All values below are estimates from a machine-learned model of what the named method would give, not calculations or measurements. Some random noise has been added.

Based on surrogate r2SCAN meta-GGA, the dopant segregation energy (best interface site relative to the semiconductor interior, negative if the interface is preferred) for vanadium at an interstitial site sitting between the LaGa2 film and the Si(001) surface (remark: an idealized interface) is estimated at about -1.26 eV.
In surrogate HSE06 hybrid DFT, the binding energy (positive if they attract) (between neutral defects) associated with As incorporated on the Sc sublattice paired with Pd incorporated on the Sc sublattice in cubic O3Sc2 (No. 206) is 0.77 eV.
With surrogate HSE06 hybrid DFT, the binding energy for neutral pair from neutral constituents (energy cost of separating the pair) for a nearest-neighbor In$_{Sn}$–C$_{O}$ pair in α-SnO (P4/nmm, no. 129) is about 0.1 eV.
Note that the surrogate r2SCAN meta-GGA relaxed work of adhesion for Cr(110) in contact with WB(112) across an interface containing a sheet density of 1.3e15 C atoms per cm² (remark: not checked against measurements) is 1.9 J/m².
The surrogate HSE06 hybrid DFT data give the binding energy (positive if they attract) (between neutral defects) for the Na$_{\mathrm{i}}$–Ag$_{\mathrm{i}}$ center in ceria (CeO$_2$) as 1.24 eV.
The short answer is that the surrogate r2SCAN+rVV10 work of separation (relaxed separated slabs minus the joined interface, per unit area, with the impurity on its preferred side) for the Fe(110)-on-NiGe(210) interface carrying an amount of Cr equivalent to 1/2 ML (remark: this method has passed no lab check, and failed one on pairs that react) is 3.3 J/m².
